Machine-learning estimates, not calculations

We ran surrogate r²SCAN+rVV10 on cubic V3Si(111) grown on trigonal ZrSe2(0001) (remark: this method failed a lab check: work of separation) and found that its work of separation is 2.26 J/m². When orthorhombic PtGe(011) grown on rhombohedral TlErS2(0001) is calculated with surrogate r²SCAN+rVV10 (remark: this method failed a lab check: work of separation), the work of separation is 0.38 J/m². When Cmcm Pd3S(110) on Pnma Rb2ZnCl4(010) is calculated with surrogate r²SCAN+rVV10 (remark: this method failed a lab check: work of separation), the work of separation is 0.58 J/m². When zircon-type ZrSiO4(110) grown on tetragonal TbPO4(110) is calculated with surrogate r²SCAN+rVV10, the work of separation is 1.44 J/m².